Calculated results with some random noise added

| crystal | space group | system | method | result |
|---|---|---|---|---|
| ferroelectric orthorhombic hafnium oxide | - | defect pair of a hydrogen interstitial and a vacant oxygen site | approximate HSE | pair binding energy (energy released on pairing) for (Va_O-H_i)′ from Va_O^{×} + H_i′ 0.74 eV |
| 4H-SiC | P63mc | Ge on Si's site next to Ti on Si's site | approximate HSE | pair binding energy (energy released on pairing) for (Ge_Si-Ti_Si)^{×} from Ge_Si^{×} + Ti_Si^{×} -0.02 eV |
| alpha-alumina | - | defect pair of a vacant oxygen site and chlorine at the oxygen position | approximate HSE | pair binding energy (energy released on pairing) for (Cl_O-Va_O)^{×} from Cl_O^{•} + Va_O′ 1.78 eV |
| gallium nitride (GaN) | - | defect pair of lithium at the gallium position and carbon at the gallium position | approximate HSE | pair binding energy (energy released on pairing) for (C_Ga-Li_Ga)^{×} from C_Ga^{•} + Li_Ga′ 1.78 eV |
| quartz (silica) | P3221 | defect pair of tin at the silicon position and germanium at the silicon position | approximate HSE | pair binding energy (energy released on pairing) for (Ge_Si-Sn_Si)^{×} from Ge_Si^{×} + Sn_Si^{×} 0.17 eV |